Task: estimate the ML-r2SCAN meta-GGA result for tetragonal LaLi6Te2 (No. 123).
Answer: T_vis of a 10 nm film 65.2 %

Task: estimate the ML-r2SCAN meta-GGA result for LaInAl6 (P4/mmm).
Answer: average sound speed v_avg 2.95 km/s

Q: What does ML-r2SCAN meta-GGA give for tetragonal Zr7Zn3Cr2Pd3Pt2 (No. 123)?
A: The C33 is 183 GPa.

Q: What does ML-r2SCAN meta-GGA give for hexagonal Sr3(ScO3)As (No. 194)?
A: The average sound speed v_avg is 3.56 km/s.

Task: estimate the ML-HSE06 + spin-orbit coupling result for the interface of InxGa1−xSb (x = 0.25) with In0.75Al0.0625Ga0.1875P grown on Al0.8125Ga0.1875Sb(001).
Answer: predicted bandgap of In0.75Al0.0625Ga0.1875P 0.65 eV

Q: What does ML-r2SCAN meta-GGA give for orthorhombic V3NiCo2In2Al (No. 38)?
A: The RMS Fermi velocity is 1.68 ×10⁵ m/s.

Task: estimate the ML-r2SCAN meta-GGA result for monoclinic Pt11AlGe24 (No. 10).
Answer: Ranganathan–Ostoja-Starzewski anisotropy index 0.79

Q: What does ML-r2SCAN+U give for Sr4Nb3VO12 (Im-3m)?
A: The αs (opaque sample) is 72.3 %.

Task: estimate the ML-r2SCAN meta-GGA result for orthorhombic Zr3CoPt2ZnIn2 (No. 38).
Answer: C13 117 GPa

Q: What does ML-r2SCAN meta-GGA give for tetragonal InNiRh4Al2 (No. 123)?
A: The N(EF) is 0.264 per eV per atom.

Q: What does ML-r2SCAN+rVV10 give for trigonal HgTiS (No. 156)?
A: The vibrational free energy at 200 K is 2.5 meV atom⁻¹.

Task: estimate the ML-r2SCAN+rVV10 result for tetragonal WB(001) on orthorhombic Ag3Sn(100).
Answer: contact potential difference Φ(WB) − Φ(Ag3Sn) 0.09 eV

Task: estimate the ML-r2SCAN + spin-orbit coupling result for RaSrZnBiAs (C2/m).
Answer: r2SCAN gap with SOC 0.14 eV

Q: What does ML-r2SCAN meta-GGA give for Ba3SrMg4 (P4/mmm)?
A: The vibrational free energy at 100 K is 9.1 meV atom⁻¹.

Q: What does ML-r2SCAN+rVV10 give for SrPdSb (P63mc)?
A: The ε″ (interband, 0.5 eV) is 8.1.

Task: estimate the ML-HSE06 hybrid DFT result for triclinic Sr3LaBiSe6 (No. 1).
Answer: predicted SOC-corrected band gap 2.13 eV